Machine-learning estimates, not calculations

- TbAs(100) (Fm-3m) on Cu3Sn(001) (Pmmn): surrogate r2SCAN+rVV10 work of separation 1.16 J/m²
- P-62m Pd2Si(10-10) on Fm-3m LaMg3(100): surrogate r2SCAN+rVV10 work of separation 2.89 J/m²
- Bi(01-12) (R-3m) on Ta4AlC3(0001) (P63/mmc): surrogate r2SCAN+rVV10 work of separation 2.79 J/m²
- Pd2Ge(11-21) (P-62m) on WC(10-11) (P-6m2): surrogate r2SCAN+rVV10 work of separation 3.24 J/m²
- CoAl(110) (Pm-3m) on CrB4(001) (Pnnm): surrogate r2SCAN+rVV10 work of separation 4.22 J/m²
- LaAsTe(001) (Pnma) on ZnS(10-10) (P63mc): surrogate r2SCAN+rVV10 work of separation 0.73 J/m²
- Ti2C(100) (Fd-3m) on CsCl(100) (Pm-3m): surrogate r2SCAN+rVV10 (remark: this method failed a lab check: work of separation) work of separation 0.88 J/m²
- TaN(10-10) (P-6m2) on CaCl2(110) (Pnnm): surrogate r2SCAN+rVV10 (remark: this method failed a lab check: work of separation) work of separation 0.24 J/m²
- Pm-3m Ni3Ge(110) on P42/mnm IrO2(100): surrogate r2SCAN+rVV10 work of separation 3.22 J/m²
- CoPt(101) (P4/mmm) on MoGe2(001) (Pnma): surrogate r2SCAN+rVV10 work of separation 3.42 J/m²
- Ir3Si4(100) (Pnma) on ZnS(100) (F-43m): surrogate r2SCAN+rVV10 (remark: this method failed a lab check: work of separation) work of separation 1.35 J/m²
- Cmcm HfGe2(010) on Pm-3n Nb3Ge(100): surrogate r2SCAN+rVV10 work of separation 3.88 J/m²
- NbRu(101) (P4/mmm) on KErTe2(0001) (R-3m): surrogate r2SCAN+rVV10 (remark: this method failed a lab check: work of separation) work of separation 0.37 J/m²
- Zr2InN(10-10) (P63/mmc) on NdCd(110) (Pm-3m): surrogate r2SCAN+rVV10 work of separation 1.54 J/m²
- ScB2(11-20) (P6/mmm) on Nb2O5(100) (C2/c): surrogate r2SCAN+rVV10 (remark: this method failed a lab check: work of separation) work of separation 2.39 J/m²
- NbP(101) (I41md) on SiSe2(100) (Ibam): surrogate r2SCAN+rVV10 (remark: this method failed a lab check: work of separation) work of separation 0.49 J/m²
- PdHg(101) (P4/mmm) on IrSi(010) (Pnma): surrogate r2SCAN+rVV10 work of separation 2.62 J/m²
- P21/m ZrTe3(001) on I4/mmm Ca4As2O(001): surrogate r2SCAN+rVV10 (remark: this method failed a lab check: work of separation) work of separation 0.5 J/m²
- HfN(100) (Fm-3m) on TaMoN(001) (P4/nmm): surrogate r2SCAN+rVV10 work of separation 3.37 J/m²
- F-43m CuI(110) on Immm RbO(011): surrogate r2SCAN+rVV10 work of separation 0.26 J/m²
- ZnGeN2(010) (Pna21) on CaTiO3(010) (Pnma): surrogate r2SCAN+rVV10 work of separation 2.31 J/m²
- CdF2(110) covered by CuZn(110): surrogate r2SCAN+rVV10 (remark: this method failed a lab check: a work of adhesion's change between two substrates) work of separation 1.13 J/m²
- Sn(100) (I41/amd) on Ti5Si4(101) (P41212): surrogate r2SCAN+rVV10 work of separation 2.17 J/m²
- corundum-structured In2O3(0001) covered by Bi(0001): surrogate r2SCAN+rVV10 (remark: this method failed a lab check: a work of adhesion's change between two substrates) work of separation 0.57 J/m²